Machine-learning estimates, not calculations

Formula; Space group; Case; Functional; Remark; Result
h-BN; P63/mmc; nearest-neighbor pair of a Na interstitial and B substituting for N; ML-estimated HSE06; -; binding energy in the neutral charge state 3.45 eV
β-Si3N4; -; C on Si's site next to Li on Si's site; ML-estimated HSE06; shallow levels aren't counted; transition level above valence band (-3/-5) 5.36 eV
α-Al2O3; -; mobile interstitial Co in the +2 charge state; estimated r2SCAN; -; migration barrier 3.22 eV
ZrO2; P42/nmc; interstitial Ge diffusion, tetragonal, charge 0; ML-HSE06; -; migration barrier 1.19 eV
HfO2; Pca21; V_O-Co_i pair; ML-estimated HSE06; -; binding energy, neutral complex from neutral partners 0.99 eV
wurtzite ZnO; -; first-neighbour pair formed by S occupying one O site and the Ge_Zn substitutional defect; ML-predicted HSE06; -; stabilization energy of the pair in Ge_Zn(+1) + S_O(0) → Ge_Zn–S_O(+1) 0.02 eV
2H-MoS2; P63/mmc; In in place of one Mo atom next to Ta at a Mo site; ML-estimated HSE06; shallow levels aren't counted; transition level above valence band (-1/-2) 0.35 eV
beta-Ga2O3; -; nearest-neighbor pair of tin at a gallium site and antimony replacing a gallium atom; surrogate HSE06; -; binding energy associated with Sb_Ga(+2) + Sn_Ga(+1) → Sb_Ga–Sn_Ga(+3) -0.71 eV
4H-SiC; -; Ge substituting for Si complexed with the vanadium interstitial; ML-hybrid DFT (HSE06); shallow levels aren't counted; trap level E_t − E_v (3+/2+) 0.55 eV
C; Fd-3m; single Si atom replacing C immediately neighbouring B on the C sublattice; surrogate HSE06; -; binding energy with pair and constituents neutral 0.29 eV
silicon; -; In occupying one Si site as a nearest neighbour of an interstitial Cl atom; ML-predicted HSE06; -; neutral binding energy 1.66 eV
α-quartz SiO2; -; complex of one Nb atom in place of a host Si atom and one Mg atom in place of a host Si atom at nearest-neighbour separation; estimated HSE06; -; binding energy (positive if they attract) (Mg_Si(0) + Nb_Si(+1) → Mg_Si–Nb_Si(+1)) 1.66 eV
sinoite (Si2N2O); -; Ta on the Si sublattice in the first coordination shell of a single S atom replacing O; ML-HSE06; shallow levels aren't counted; 0/-1 level relative to the VBM 4.58 eV
zinc-blende ZnS; -; nearest-neighbour pair of an extra Cu atom between lattice sites and substitutional Ag on the Zn site; ML-estimated HSE06; -; E_B (neutral) 3.25 eV
hexagonal GaN; -; extra Fe atom between lattice sites immediately neighbouring Ca occupying one Ga site; estimated HSE06; -; reaction energy gain for Ca_Ga(0) + Fe_i(+2) → Ca_Ga–Fe_i(+2) 1.52 eV